Predictions of a model fitted to DFT (not first-principles results).

According to ML-RPBE, a (112̄1)-oriented Pd₂TeO₆ surface (P321, trigonal) has a nitrogen adsorption energy calculated with the RPBE functional of 1.4 eV.

According to ML-r²SCAN, the (001) surface of Sc3Cu2 (Cmmm) has an E_vac − E_F of 3.4 eV.

According to ML-r²SCAN, Mg₂ZnWO₆ (R3, rhombohedral) has an estimated bandgap of 3.4 eV.

According to ML-r²SCAN, glassy Ga₂O₃–In₂O₃–SnO₂ (35.2 mol% Ga₂O₃, 24.8 mol% In₂O₃, 40 mol% SnO₂) (remark: a learned potential made the glass) has a static relative permittivity ε_r of 14.